{"compound": "a-Lu0.5Sr0.5O0.76N0.33 on a GaN substrate", "method": "ML-r2SCAN with hybrid band edges", "remark": "a learned potential made the glass; this method failed a lab check", "conduction band offset (CBO, Lu0.5Sr0.5O0.76N0.33 relative to GaN) [eV]": 0.6}
{"compound": "a-Ta0.9Dy0.1O2.4 on a single-layer WS2 substrate", "method": "ML-r2SCAN with hybrid band edges", "remark": "a learned potential made the glass; this method failed a lab check; 4f levels left out", "conduction band offset (CBO, Ta0.9Dy0.1O2.4 relative to WS2) [eV]": 0.8}
{"compound": "amorphous Al0.7Y0.3O1.5 on InP", "method": "ML-r2SCAN with hybrid band edges", "remark": "a learned potential made the glass; this method failed a lab check", "conduction band offset (CBO, Al0.7Y0.3O1.5 relative to InP) [eV]": 2.8}
{"compound": "a-ZrTe1.71N0.19 on a single-layer WSe2 substrate", "method": "ML-r2SCAN with hybrid band edges", "remark": "a learned potential made the glass; this method failed a lab check", "conduction band offset (CBO, Zr1Te1.71N0.19 relative to WSe2) [eV]": 0.7}
{"compound": "amorphous Mg0.9B0.1O1.42Be0.35 on Si", "method": "ML-r2SCAN with hybrid band edges", "remark": "a learned potential made the glass; this method failed a lab check", "conduction band offset (CBO, Mg0.9B0.1O1.42Be0.35 relative to Si) [eV]": 1.8}
{"compound": "a-Si0.7Sc0.3O1.13N0.48 on a GaN substrate", "method": "ML-r2SCAN with hybrid band edges", "remark": "a learned potential made the glass; this method failed a lab check", "conduction band offset (CBO, Si0.7Sc0.3O1.13N0.48 relative to GaN) [eV]": 2.7}
{"compound": "a-Ta0.9Al0.1O1.75N0.44 on a single-layer MoTe2 substrate", "method": "ML-r2SCAN with hybrid band edges", "remark": "a learned potential made the glass; this method failed a lab check", "conduction band offset (CBO, Ta0.9Al0.1O1.75N0.44 relative to MoTe2) [eV]": 0.3}
{"compound": "a-Ti0.7La0.3O1.35N0.34 on a 4H-SiC substrate", "method": "ML-r2SCAN with hybrid band edges", "remark": "a learned potential made the glass; this method failed a lab check", "conduction band offset (CBO, Ti0.7La0.3O1.35N0.34 relative to 4H-SiC) [eV]": -0.6}
{"compound": "a-Y0.7Zr0.3O1.65 on a GaN substrate", "method": "ML-r2SCAN with hybrid band edges", "remark": "a learned potential made the glass; this method failed a lab check", "conduction band offset (CBO, Y0.7Zr0.3O1.65 relative to GaN) [eV]": 1.5}
{"compound": "a-Sc0.7Hf0.3O1.2N0.3 on a GaN substrate", "method": "ML-r2SCAN with hybrid band edges", "remark": "a learned potential made the glass; this method failed a lab check", "conduction band offset (CBO, Sc0.7Hf0.3O1.2N0.3 relative to GaN) [eV]": 1.3}
{"compound": "a-Al2Si2O7 on an InGaAs2 substrate", "method": "ML-r2SCAN with hybrid band edges", "remark": "a learned potential made the glass; this method failed a lab check", "conduction band offset (CBO, Al2Si2O7 relative to InGaAs2) [eV]": 4.2}
{"compound": "a-Ca0.8Hf0.2O1.2 on a single-layer WSe2 substrate", "method": "ML-r2SCAN with hybrid band edges", "remark": "a learned potential made the glass; this method failed a lab check", "conduction band offset (CBO, Ca0.8Hf0.2O1.2 relative to WSe2) [eV]": 2.7}